# Predictions of a model fitted to DFT (not simulated directly)

[ML-HSE06+SOC] In₀.₃₁₂₅Al₀.₁₈₇₅Ga₀.₅As₀.₆₂₅P₀.₃₇₅/InₓAl₁₋ₓAs (x = 0.5), (001) orientation, at the in-plane lattice constant of InP (remark: this method failed a lab check): band offset VBM(In₀.₃₁₂₅Al₀.₁₈₇₅Ga₀.₅As₀.₆₂₅P₀.₃₇₅) − VBM(In₀.₅Al₀.₅As) = 0.17 eV
[ML-HSE06+SOC] Si₀.₂₈₁₂₅Ge₀.₅₉₃₇₅Sn₀.₁₂₅/Si₁₋ₓSnₓ (x = 0.125), (001) orientation, at the in-plane lattice constant of Si₀.₇₅Ge₀.₂₅ (remark: this method failed a lab check): band offset VBM(Si₀.₂₈₁₂₅Ge₀.₅₉₃₇₅Sn₀.₁₂₅) − VBM(Si₀.₈₇₅Sn₀.₁₂₅) = 0.55 eV
[ML-HSE06+SOC] In0.6875Ga0.3125P/In0.3125Al0.6875P on InP(001) (remark: this method failed a lab check): band offset VBM(In₀.₆₈₇₅Ga₀.₃₁₂₅P) − VBM(In₀.₃₁₂₅Al₀.₆₈₇₅P) = 0.19 eV
[ML-HSE06+SOC] InAs/Cd₀.₈₁₂₅Mg₀.₁₈₇₅S₀.₅₆₂₅Se₀.₄₃₇₅, (001) orientation, at the in-plane lattice constant of InP (remark: this method failed a lab check): band offset VBM(InAs) − VBM(Cd₀.₈₁₂₅Mg₀.₁₈₇₅S₀.₅₆₂₅Se₀.₄₃₇₅) = 1.34 eV
[ML-HSE06+SOC] In₀.₁₈₇₅Al₀.₁₈₇₅Ga₀.₆₂₅As/InₓGa₁₋ₓP (x = 0.5), (001) orientation, at the in-plane lattice constant of GaAs (remark: this method failed a lab check): band offset VBM(In₀.₁₈₇₅Al₀.₁₈₇₅Ga₀.₆₂₅As) − VBM(In₀.₅Ga₀.₅P) = 0.45 eV
[ML-HSE06+SOC] InAs0.0625P0.9375/In0.9375Al0.0625As on InAs(001) (remark: this method failed a lab check): band offset VBM(InAs₀.₀₆₂₅P₀.₉₃₇₅) − VBM(In₀.₉₃₇₅Al₀.₀₆₂₅As) = -0.20 eV
[ML-HSE06+SOC] GaAs0.25Sb0.75/Al0.125Ga0.875As0.8125P0.1875 on InP(001) (remark: this method failed a lab check): band offset VBM(GaAs₀.₂₅Sb₀.₇₅) − VBM(Al₀.₁₂₅Ga₀.₈₇₅As₀.₈₁₂₅P₀.₁₈₇₅) = 0.56 eV
[ML-HSE06+SOC] Si₁₋ₓGeₓ (x = 0.15625)/Si₁₋ₓGeₓ (x = 0.875), (001) orientation, at the in-plane lattice constant of Si₀.₇₅Ge₀.₂₅ (remark: this method failed a lab check): band offset VBM(Si₀.₈₄₃₇₅Ge₀.₁₅₆₂₅) − VBM(Si₀.₁₂₅Ge₀.₈₇₅) = -0.72 eV
[ML-HSE06+SOC] Si₁₋ₓGeₓ (x = 0.96875)/ZnSe₁₋ₓTeₓ (x = 0.4375), (110) orientation, at the in-plane lattice constant of GaAs (remark: this method failed a lab check): band offset VBM(Si₀.₀₃₁₂₅Ge₀.₉₆₈₇₅) − VBM(ZnSe₀.₅₆₂₅Te₀.₄₃₇₅) = 0.89 eV
[ML-HSE06+SOC] Al0.125Ga0.875N/In0.0625Al0.6875Ga0.25N on AlN(0001) (remark: this method failed a lab check): band offset VBM(Al₀.₁₂₅Ga₀.₈₇₅N) − VBM(In₀.₀₆₂₅Al₀.₆₈₇₅Ga₀.₂₅N) = 0.37 eV
[ML-HSE06+SOC] GaAs0.1875P0.8125/In0.4375Ga0.5625As on AlAs(110) (remark: this method failed a lab check): band offset VBM(GaAs₀.₁₈₇₅P₀.₈₁₂₅) − VBM(In₀.₄₃₇₅Ga₀.₅₆₂₅As) = -0.45 eV
[ML-HSE06+SOC] AlₓGa₁₋ₓN (x = 0.125)/InₓGa₁₋ₓN (x = 0.375), (0001) orientation, at the in-plane lattice constant of GaN (remark: this method failed a lab check): band offset VBM(Al₀.₁₂₅Ga₀.₈₇₅N) − VBM(In₀.₃₇₅Ga₀.₆₂₅N) = -0.50 eV
[ML-HSE06+SOC] InₓAl₁₋ₓP (x = 0.75)/InAs₁₋ₓPₓ (x = 0.5625), (001) orientation, at the in-plane lattice constant of InP (remark: this method failed a lab check): band offset VBM(In₀.₇₅Al₀.₂₅P) − VBM(InAs₀.₄₃₇₅P₀.₅₆₂₅) = -0.33 eV
[ML-HSE06+SOC] Al₀.₈₇₅Ga₀.₁₂₅P₀.₈₁₂₅Sb₀.₁₈₇₅/Al₀.₈₇₅Ga₀.₁₂₅As₀.₈₇₅P₀.₁₂₅, (110) orientation, at the in-plane lattice constant of GaAs (remark: this method failed a lab check): band offset VBM(Al₀.₈₇₅Ga₀.₁₂₅P₀.₈₁₂₅Sb₀.₁₈₇₅) − VBM(Al₀.₈₇₅Ga₀.₁₂₅As₀.₈₇₅P₀.₁₂₅) = 0.13 eV
[ML-HSE06+SOC] MgS₁₋ₓSeₓ (x = 0.4375)/Al₀.₁₂₅Ga₀.₈₇₅As₀.₃₁₂₅Sb₀.₆₈₇₅, (001) orientation, at the in-plane lattice constant of InP (remark: this method failed a lab check): band offset VBM(MgS₀.₅₆₂₅Se₀.₄₃₇₅) − VBM(Al₀.₁₂₅Ga₀.₈₇₅As₀.₃₁₂₅Sb₀.₆₈₇₅) = -2.46 eV
[ML-HSE06+SOC] In₀.₆₈₇₅Al₀.₃₁₂₅As₀.₇₅Sb₀.₂₅/Hg₀.₃₇₅Zn₀.₁₈₇₅Cd₀.₃₁₂₅Mg₀.₁₂₅Se, (001) orientation, at the in-plane lattice constant of InP (remark: this method failed a lab check): band offset VBM(In₀.₆₈₇₅Al₀.₃₁₂₅As₀.₇₅Sb₀.₂₅) − VBM(Hg₀.₃₇₅Zn₀.₁₈₇₅Cd₀.₃₁₂₅Mg₀.₁₂₅Se) = 0.83 eV
[ML-HSE06+SOC] MgS₁₋ₓSeₓ (x = 0.625)/In₀.₆₈₇₅Al₀.₃₁₂₅As₀.₇₅Sb₀.₂₅, (001) orientation, at the in-plane lattice constant of InP (remark: this method failed a lab check): band offset VBM(MgS₀.₃₇₅Se₀.₆₂₅) − VBM(In₀.₆₈₇₅Al₀.₃₁₂₅As₀.₇₅Sb₀.₂₅) = -2.20 eV
[ML-HSE06+SOC] Zn₀.₂₅Mg₀.₇₅S₀.₅₆₂₅Se₀.₄₃₇₅/In₀.₂₅Al₀.₁₂₅Ga₀.₆₂₅P, (001) orientation, at the in-plane lattice constant of In₀.₆₂₅Al₀.₃₇₅As (remark: this method failed a lab check): band offset VBM(Zn₀.₂₅Mg₀.₇₅S₀.₅₆₂₅Se₀.₄₃₇₅) − VBM(In₀.₂₅Al₀.₁₂₅Ga₀.₆₂₅P) = -1.43 eV
[ML-HSE06+SOC] InₓGa₁₋ₓAs (x = 0.875)/In₀.₃₁₂₅Al₀.₃₇₅Ga₀.₃₁₂₅Sb, (001) orientation, at the in-plane lattice constant of GaAs (remark: this method failed a lab check): band offset VBM(In₀.₈₇₅Ga₀.₁₂₅As) − VBM(In₀.₃₁₂₅Al₀.₃₇₅Ga₀.₃₁₂₅Sb) = -0.79 eV
[ML-HSE06+SOC] GaAs0.875P0.125/In0.125Al0.75Ga0.125P0.8125Sb0.1875 on GaAs(110) (remark: this method failed a lab check): band offset VBM(GaAs₀.₈₇₅P₀.₁₂₅) − VBM(In₀.₁₂₅Al₀.₇₅Ga₀.₁₂₅P₀.₈₁₂₅Sb₀.₁₈₇₅) = 0.37 eV
[ML-HSE06+SOC] AlAs0.875P0.125/Al0.1875Ga0.8125As on Al0.5625Ga0.4375P(001) (remark: this method failed a lab check): band offset VBM(AlAs₀.₈₇₅P₀.₁₂₅) − VBM(Al₀.₁₈₇₅Ga₀.₈₁₂₅As) = -0.57 eV
[ML-HSE06+SOC] Zn0.9375Mg0.0625Se/Al0.6875Ga0.3125As0.6875P0.3125 on Ge(110) (remark: this method failed a lab check): band offset VBM(Zn₀.₉₃₇₅Mg₀.₀₆₂₅Se) − VBM(Al₀.₆₈₇₅Ga₀.₃₁₂₅As₀.₆₈₇₅P₀.₃₁₂₅) = -0.62 eV
[ML-HSE06+SOC] In0.625Al0.25Ga0.125As/Zn0.0625Cd0.9375S on InP(001) (remark: this method failed a lab check): band offset VBM(In₀.₆₂₅Al₀.₂₅Ga₀.₁₂₅As) − VBM(Zn₀.₀₆₂₅Cd₀.₉₃₇₅S) = 1.27 eV
[ML-HSE06+SOC] GaAs/Si₁₋ₓGeₓ (x = 0.53125), (001) orientation, at the in-plane lattice constant of GaAs (remark: this method failed a lab check): band offset VBM(GaAs) − VBM(Si₀.₄₆₈₇₅Ge₀.₅₃₁₂₅) = -0.22 eV
[ML-HSE06+SOC] In₀.₇₅Ga₀.₂₅As₀.₈₇₅P₀.₁₂₅/CdSe, (110) orientation, at the in-plane lattice constant of GaSb (remark: this method failed a lab check): band offset VBM(In₀.₇₅Ga₀.₂₅As₀.₈₇₅P₀.₁₂₅) − VBM(CdSe) = 0.85 eV
[ML-HSE06+SOC] GaAs₁₋ₓSbₓ (x = 0.5)/In₀.₂₅Al₀.₇₅As₀.₈₇₅Sb₀.₁₂₅, (110) orientation, at the in-plane lattice constant of In₀.₃₇₅Ga₀.₆₂₅As (remark: this method failed a lab check): band offset VBM(GaAs₀.₅Sb₀.₅) − VBM(In₀.₂₅Al₀.₇₅As₀.₈₇₅Sb₀.₁₂₅) = 0.65 eV
[ML-HSE06+SOC] InₓGa₁₋ₓAs (x = 0.875)/AlSb, (001) orientation, at the in-plane lattice constant of InP (remark: this method failed a lab check): band offset VBM(In₀.₈₇₅Ga₀.₁₂₅As) − VBM(AlSb) = -0.35 eV
[ML-HSE06+SOC] Hg0.125Zn0.4375Cd0.4375S0.4375Te0.5625/InP on InP(110) (remark: this method failed a lab check): band offset VBM(Hg₀.₁₂₅Zn₀.₄₃₇₅Cd₀.₄₃₇₅S₀.₄₃₇₅Te₀.₅₆₂₅) − VBM(InP) = 0.22 eV
[ML-HSE06+SOC] GaSb/InₓAl₁₋ₓAs (x = 0.0625), (001) orientation, at the in-plane lattice constant of GaP₀.₃₇₅Sb₀.₆₂₅ (remark: this method failed a lab check): band offset VBM(GaSb) − VBM(In₀.₀₆₂₅Al₀.₉₃₇₅As) = 1.30 eV
[ML-HSE06+SOC] In₀.₇₅Al₀.₂₅As₀.₇₅Sb₀.₂₅/In₀.₃₇₅Al₀.₆₂₅As₀.₈₁₂₅Sb₀.₁₈₇₅, (001) orientation, at the in-plane lattice constant of InAs (remark: this method failed a lab check): band offset VBM(In₀.₇₅Al₀.₂₅As₀.₇₅Sb₀.₂₅) − VBM(In₀.₃₇₅Al₀.₆₂₅As₀.₈₁₂₅Sb₀.₁₈₇₅) = 0.10 eV
[ML-HSE06+SOC] Si0.15625Ge0.84375/In0.0625Al0.25Ga0.6875As on Si0.84375Ge0.15625(110) (remark: this method failed a lab check): band offset VBM(Si₀.₁₅₆₂₅Ge₀.₈₄₃₇₅) − VBM(In₀.₀₆₂₅Al₀.₂₅Ga₀.₆₈₇₅As) = 0.54 eV
[ML-HSE06+SOC] AlₓGa₁₋ₓP (x = 0.5625)/AlSb, (001) orientation, at the in-plane lattice constant of GaSb (remark: this method failed a lab check): band offset VBM(Al₀.₅₆₂₅Ga₀.₄₃₇₅P) − VBM(AlSb) = -0.33 eV